* amorphous Si25.7Sc11O54.5N8.9: ML-r²SCAN (remark: a learned potential made the glass) formation energy -2.83 eV atom⁻¹
* amorphous Si21.6La12.1Mg4.2O55.3N6.8: ML-r²SCAN (remark: a learned potential made the glass) formation energy -2.99 eV atom⁻¹
* amorphous GeAsSe (atomic ratio Ge:As:Se = 24:25:51): ML-r²SCAN+D3 (remark: a learned potential made the glass) formation energy -0.08 eV atom⁻¹
* amorphous Sb60Al27Ta8Mg5 oxide: ML-r²SCAN (remark: a learned potential made the glass) formation energy -2.25 eV atom⁻¹